Estimated by a model fitted to DFT

[surrogate r2SCAN+rVV10] P63/mmc Ti2AlN(0001) on Fd-3m YIr2(111): work of separation W_sep = 4.2 J/m²
[surrogate r2SCAN+rVV10] cubic Pd (100) on top of orthorhombic BiTi8O7 (010): work of separation W_sep = 3.36 J/m²
[surrogate r2SCAN+rVV10] tetragonal NbIr (100) on top of cubic PtP2 (100) (remark: this method failed a lab check: work of separation): work of separation W_sep = 3.71 J/m²
[surrogate r2SCAN+rVV10] rhombohedral RbNdO2 (0001) on top of cubic Ge (110): work of separation W_sep = 0.43 J/m²
[surrogate r2SCAN+rVV10] cubic ZrRu (110) on top of tetragonal WB (001): work of separation W_sep = 4.85 J/m²
[surrogate r2SCAN+rVV10] hexagonal NbAu2 (11-20) on top of hexagonal Hf (10-11): work of separation W_sep = 4.27 J/m²
[surrogate r2SCAN+rVV10] tetragonal Nb4O5 (100) on top of cubic YP (100): work of separation W_sep = 2.05 J/m²
[surrogate r2SCAN+rVV10] tetragonal TiAl (001) on top of hexagonal Mo2GaC (10-10): work of separation W_sep = 3.82 J/m²
[surrogate r2SCAN+rVV10] P-3m1 Sb2Te(0001) on P4/nmm WO3(001) (remark: this method failed a lab check: work of separation): work of separation W_sep = 0.35 J/m²
[surrogate r2SCAN+rVV10] cubic MgSe2 (100) on top of orthorhombic Ca3SiO (100): work of separation W_sep = 1.55 J/m²
[surrogate r2SCAN+rVV10] Pd (001)/scheelite-type HfGeO4 (001) stack (remark: this method failed a lab check: a work of adhesion's change between two substrates): work of separation W_sep = 0.99 J/m²
[surrogate r2SCAN+rVV10] tetragonal Fe2B (001) on top of cubic Cu (111): work of separation W_sep = 3.66 J/m²
[surrogate r2SCAN+rVV10] tetragonal Dy2O2Te (103) on top of rhombohedral GeTe (11-20): work of separation W_sep = 0.56 J/m²
[surrogate r2SCAN+rVV10] cubic Mo (110) on top of cubic CdSe (100) (remark: this method failed a lab check: work of separation): work of separation W_sep = 2.42 J/m²
[surrogate r2SCAN+rVV10] cubic TiCoSb (110) on top of orthorhombic InS (100): work of separation W_sep = 1.74 J/m²
[surrogate r2SCAN+rVV10] monoclinic TiS3 (001) on top of orthorhombic BiInO3 (010): work of separation W_sep = 0.38 J/m²
[surrogate r2SCAN+rVV10] cubic Cu (111) on top of cubic NbIr3 (110): work of separation W_sep = 3.98 J/m²
[surrogate r2SCAN+rVV10] tetragonal CoPt (001) on top of trigonal Tm2O2S (0001) (remark: this method failed a lab check: work of separation): work of separation W_sep = 2.04 J/m²
[surrogate r2SCAN+rVV10] tetragonal TiAlN2 (001) [rock salt (100)] on top of tetragonal TiAl (001): work of separation W_sep = 4.9 J/m²
[surrogate r2SCAN+rVV10] cubic Sc3InN (100) on top of cubic Pt (100): work of separation W_sep = 5.1 J/m²
[surrogate r2SCAN+rVV10] Pnma ZrPtGe(001) on I4/mmm Pt2Si(112): work of separation W_sep = 2.99 J/m²
[surrogate r2SCAN+rVV10] Fm-3m Co2FeSi(111) on I41md NbAs(101): work of separation W_sep = 3.76 J/m²
[surrogate r2SCAN+rVV10] trigonal Co2AlSi2 (11-20) on top of cubic V (100): work of separation W_sep = 3.87 J/m²
[surrogate r2SCAN+rVV10] cubic ZnS (110) on top of cubic ScNiBi (110): work of separation W_sep = 0.98 J/m²
[surrogate r2SCAN+rVV10] cubic SrS (100) on top of rhombohedral KErTe2 (10-11): work of separation W_sep = 0.32 J/m²
[surrogate r2SCAN+rVV10] cubic LiBr (100) on top of cubic MgO (100): work of separation W_sep = 0.34 J/m²
[surrogate r2SCAN+rVV10] P4/mmm MnIr(110) on Pnma Pt3Ge2(101): work of separation W_sep = 3.41 J/m²
[surrogate r2SCAN+rVV10] Fd-3m YPt2(111) on Pm-3m RuAl(111): work of separation W_sep = 3.96 J/m²
[surrogate r2SCAN+rVV10] P3121 GaAsO4(01-12) on I4/mmm Sr4As2O(001): work of separation W_sep = 1.15 J/m²
[surrogate r2SCAN+rVV10] orthorhombic ScGe2 (001) on top of cubic Ir (100): work of separation W_sep = 4.81 J/m²
[surrogate r2SCAN+rVV10] Mg (0001)/Si-terminated X1 oxyorthosilicate-type La2SiO5 (010) stack (remark: this method failed a lab check: a work of adhesion's change between two substrates): work of separation W_sep = 0.73 J/m²
[surrogate r2SCAN+rVV10] orthorhombic Ag3Sn (001) on top of tetragonal Cs2HgO2 (110) (remark: this method failed a lab check: work of separation): work of separation W_sep = 0.63 J/m²